CuGa2(AsO4)2(OH)2 (P-1, No. 2) / ML-r²SCAN+U (remark: without LO-TO splitting) / maximum zone-center phonon frequency (no LO-TO splitting) 3775 cm-1
Rb2Pb2O3 (I213, No. 199) / ML-r²SCAN+rVV10 (remark: without LO-TO splitting) / maximum zone-center phonon frequency (no LO-TO splitting) 579 cm-1
SeSb2O6 (Aea2, No. 41) / ML-r2SCAN meta-GGA (remark: without LO-TO splitting) / maximum zone-center phonon frequency (no LO-TO splitting) 871 cm-1
Hg3Se2Br2 (I213, No. 199) / ML-r²SCAN+rVV10 (remark: without LO-TO splitting) / maximum zone-center phonon frequency (no LO-TO splitting) 210 cm-1
K2BaNb2S7 (P42/mnm, No. 136) / ML-r2SCAN meta-GGA (remark: without LO-TO splitting) / maximum zone-center phonon frequency (no LO-TO splitting) 480 cm-1
CdMg7Se8 (F-43m) / ML-r2SCAN meta-GGA (remark: without LO-TO splitting) / maximum zone-center phonon frequency (no LO-TO splitting) 309 cm-1
ThSe3 (thorium triselenide) (P21/m, No. 11) / ML-r²SCAN+rVV10 (remark: without LO-TO splitting) / maximum zone-center phonon frequency (no LO-TO splitting) 281 cm-1
NaBaCe2(CO3)4F (P63/mmc) / ML-r²SCAN+U (remark: without LO-TO splitting) / maximum zone-center phonon frequency (no LO-TO splitting) 1532 cm-1
CaBiSe2F (P4/nmm, No. 129) / ML-r²SCAN+rVV10 (remark: without LO-TO splitting) / maximum zone-center phonon frequency (no LO-TO splitting) 341 cm-1
YAgTeS (P-1, No. 2) / ML-r2SCAN meta-GGA (remark: without LO-TO splitting) / maximum zone-center phonon frequency (no LO-TO splitting) 280 cm-1
Ra2La2ZnFeO8 (P1, No. 1) / ML-r2SCAN meta-GGA (remark: without LO-TO splitting) / maximum zone-center phonon frequency (no LO-TO splitting) 646 cm-1
MnGe2O5 (Cmcm, No. 63) / ML-r²SCAN+U (remark: without LO-TO splitting) / maximum zone-center phonon frequency (no LO-TO splitting) 829 cm-1